ML-r2SCAN meta-GGA gives the SmLuCo2C2(001) surface [P-4m2, #115] a workfunction of 2.36 eV.

ML-r2SCAN meta-GGA predicts that Ag3In2Sn [I4/m] has a Drude plasma frequency of 7.02 eV.

ML-r2SCAN+rVV10 with HSE06 band edges predicts that a MgCl2(0001)/RbNdS2(0001) heterostructure (remark: 4f levels left out) has a band offset VBM(MgCl2) − VBM(RbNdS2) of -6.24 eV.

ML-r2SCAN meta-GGA predicts that the YHfZr(11-22) surface [P6_3/mmc, #194] has a workfunction of 3.36 eV.

ML-r2SCAN with HSE06 band edges gives a Sn dopant on an In site in CuInZrSe3 [Cmcm, #63] (remark: further charges may be stable) a (1+/0) defect level above the top of the valence band of 0.77 eV.

ML-r2SCAN+rVV10 with HSE06 band edges predicts that the ML PtTe2/CoSi2(110) interface (remark: this method failed a lab check) has an n-SBH of 0.89 eV.

ML-r2SCAN meta-GGA gives Sn6Ti4OS [P1, #1] an enthalpy of formation of -0.75 eV atom⁻¹.

an ML model of a learned potential gives amorphous Si51Ga49 oxynitride with 21% N a density of 3.29 g/cm³.